These calculated values have been blurred a little, so none is exact.

In the approximate r²SCAN with HSE06 band edges description of the F-terminated diamond(100)–C49-TiSi2 interface (remark: this method failed its lab check), the barrier height ΦBn is 0.9 eV.
Applied to F as an interstitial at the interface of GaP on Si(001) (1.69×10¹⁴ per cm²), approximate HSE06 hybrid DFT gives the partition energy in GaP relative to Si as 0.23 eV.
Method: approximate HSE06 hybrid DFT; property: E_bind (Fermi level in the middle of the gap, isolated defects minus complex); structure: Ga on Al's site next to a vacancy of Al in α-Al2O3 (R-3c) (remark: Ga_Al–v_Al can rearrange into a lower defect; v_Al can rearrange into a lower defect); value: 0.05 eV.
The lowest obtained energy ΔE_min at 5.68 Å defect spacing and charge +1, measured from the closest-pair configuration that approximate r2SCAN meta-GGA assigns to Ga on Ge's site next to S on Ge's site in diamond-cubic Ge (Fd-3m) is 0.83 eV.
For a system consisting of Mg migration by the vacancy mechanism in Nb (Im-3m, bcc, on Nb's site, paired with a vacancy of Nb), the approximate r2SCAN meta-GGA highest solute-jump saddle-point energy Esp is 0.10 eV.
According to approximate r2SCAN meta-GGA, the GB segregation free energy for Te in Al at 450 K equals about -1.1 eV.
The table lists the approximate HSE06 hybrid DFT 3D migration barrier for migration of the As(Te)–V(Te) pair in zinc-blende ZnTe (charge state +1) as about 2.42 eV.
The energy to move the impurity from the Si0.25Ge0.75 interior to the germanium interior obtained with approximate HSE06 hybrid DFT for the Ge/Si0.25Ge0.75(001) heterojunction with an interfacial Ge or Si atom replaced by Pb (1.59×10¹⁴ per cm²) (remark: the alloy is an ordered stand-in) is 0.00 eV.
The table lists the approximate HSE06 hybrid DFT partition energy in In0.5Ga0.5P relative to GaAs for Sc substituting for Ga or In at the In0.5Ga0.5P/GaAs(001) interface (1.56×10¹⁴ per cm²) as -0.6 eV.
For reference, the approximate HSE06 hybrid DFT E_bind (neutral pair from neutral constituents, isolated defects minus complex) for a Ge substitutional on La adjacent to a Si substitutional on La in hexagonal lanthanum sesquioxide is about 2.89 eV.
What does approximate r2SCAN meta-GGA give for the metastable (−/0) CTL above the VBM of Al on Ga's site next to a vacancy of In in InGaZnO4 (P2/m, an ordered alloy) (remark: the host may rearrange around Al_Ga–v_In(0); Al_Ga–v_In can rearrange into a lower defect)? -0.27 eV.
We report the approximate HSE06 hybrid DFT E_bind (neutral pair from neutral constituents, isolated defects minus complex) for a Hf substitutional on Al adjacent to a Si substitutional on Al in w-aluminium nitride as 0.92 eV.
The approximate r²SCAN+rVV10 with HSE06 band edges value of the ΔEc (BeO relative to CdCN2) for BeO(11-20) (P63mc)/CdCN2(11-20) (R-3m) is about 2.86 eV.
Here the ΔEv (Mo0.75W0.25Se2 relative to PtSSe) for a vertical PtSSe/Mo0.75W0.25Se2 heterostructure of monolayers (remark: this method failed a lab check: barrier for holes) is given by approximate r²SCAN+rVV10 with HSE06 band edges as 0.8 eV.
